Source of all values: a machine-learned model estimating the named method's output, not calculations or measurements. Some random noise has been added.

For C on a host lattice site located at the Si(110)/AuZn (relaxed from COD 1510322) boundary (remark: an idealized interface), the bulk-to-interface transfer energy (dopant energy at the best interface site minus that in the semiconductor) expected from ML-r2SCAN is -1.0 eV.
Question: For In on the Si sublattice at the interface between TiPt3 (relaxed from COD 1539263) and Si(001) (remark: an idealized interface), what is the dopant segregation energy in ML-r2SCAN? Answer: -0.83 eV.
ML-r2SCAN | an interface between Ru and Si(110) containing substitutional Be (remark: an idealized interface) | segregation energy (minimum dopant energy over interface sites minus its energy within the semiconductor) | about -2.33 eV
ML-r2SCAN interface segregation energy (referenced to the dopant inside the semiconductor, negative if the best interface site attracts it) for one N atom in an interstitial position at the interface of Rh on Ge(110) (remark: an idealized interface): about -1.4 eV.
For the segregation energy (dopant energy at the best interface site minus that inside the semiconductor) for a single Hf interstitial at the Mo3Si/Si(111) interface (remark: an idealized interface), the ML-r2SCAN value is about -1.4 eV.
Within the ML-r2SCAN approximation, the segregation energy (minimum dopant energy over interface sites minus its energy within the semiconductor) for substitutional P at the boundary between Si(110) and a film of Sr (remark: an idealized interface) takes the value -1.80 eV.
For an interstitial Cr atom at the interface that Si(111) forms with YGe (remark: an idealized interface), the ML-r2SCAN segregation energy (energy change on moving the dopant from inside the semiconductor to its most stable interface site) is -1.4 eV.
The ML-r2SCAN number for the dopant segregation energy (positive if the dopant prefers the semiconductor interior to every interface site) of the Zr_i defect at an interface site in the CaSi (CrB type)/Si(110) stack (remark: an idealized interface) is -0.71 eV.
ML-r2SCAN predicts the interface segregation energy (referenced to the dopant inside the semiconductor, negative if the best interface site attracts it) for an interface between Ni2P and Ge(001) containing the As-on-Ge substitution (remark: an idealized interface) to be -0.7 eV.
Q: What is the ML-r2SCAN segregation energy (negative when the best interface site is more stable than a site inside the semiconductor) for the Pt_i defect at the Si(110) face beneath a layer of CoSi (remark: an idealized interface)? A: -2.6 eV.
This section concerns an interstitial Nb atom where PdGa5 meets Si(001) (remark: an idealized interface), whose minimum segregation energy (interface minus semiconductor interior, at the most favourable site) in ML-r2SCAN is about -2.1 eV.
The ML-r2SCAN result for the segregation energy per dopant atom of interstitial B placed at the Tl (hcp)-on-Si(001) interface (remark: an idealized interface) is -3.1 eV.
